# Surrogate-model predictions for possibly hypothetical materials (not simulated directly)

amorphous As10S81Si9 / ML-r2SCAN+D3 (remark: a learned potential made the glass) / predicted E_gap (excl. tail states): 2.44 eV
amorphous As7Ga14Sb28Se51 / ML-HSE (remark: a learned potential made the glass) / predicted E_gap (excl. tail states): 1.84 eV
amorphous MgO-SiO2 (46 mol% SiO2, balance MgO) / ML-r²SCAN (remark: a learned potential made the glass) / predicted electronic gap counting tail states: 4.23 eV
amorphous SiO2-Ta2O5-MgO (17.6 mol% Ta2O5 and 15.3 mol% MgO, balance SiO2) / ML-r²SCAN (remark: a learned potential made the glass) / predicted electronic gap counting tail states: 3.85 eV
amorphous As16Ge8Se40Te36 / ML-r2SCAN+D3 (remark: a learned potential made the glass) / predicted E_gap (excl. tail states): 1.27 eV
amorphous Ge51Al25Ta24 oxide / ML-r²SCAN (remark: a learned potential made the glass) / predicted electronic gap counting tail states: 3.76 eV
amorphous As37Si10Te41S12 / ML-HSE (remark: a learned potential made the glass) / predicted E_gap (excl. tail states): 1.65 eV
amorphous Ga0.66Y0.34O1.5 / ML-HSE (remark: a learned potential made the glass) / predicted electronic gap counting tail states: 4.48 eV
amorphous Si0.86La0.14OxNy (N/(N+O) = 0.17) / ML-HSE (remark: a learned potential made the glass) / predicted electronic gap counting tail states: 4.76 eV
amorphous Si0.77Ta0.14Mg0.09OxNy (N/(N+O) = 0.39) / ML-HSE (remark: a learned potential made the glass) / predicted electronic gap counting tail states: 3.47 eV
amorphous Mg66Si34 oxynitride with 40% N / ML-HSE (remark: a learned potential made the glass) / predicted electronic gap counting tail states: 3.65 eV
amorphous Ga11Ge15S30Si44 / ML-HSE (remark: a learned potential made the glass) / predicted E_gap (excl. tail states): 2.02 eV
amorphous Ge0.1Se0.9 / ML-r2SCAN+D3 (remark: a learned potential made the glass) / predicted E_gap (excl. tail states): 1.70 eV
amorphous Ga18Ge34S48 / ML-r2SCAN+D3 (remark: a learned potential made the glass) / predicted E_gap (excl. tail states): 1.69 eV
amorphous As29S15Se44Si12 / ML-r2SCAN+D3 (remark: a learned potential made the glass) / predicted E_gap (excl. tail states): 1.96 eV
amorphous Ge19Se31Si8Te42 / ML-HSE (remark: a learned potential made the glass) / predicted E_gap (excl. tail states): 1.64 eV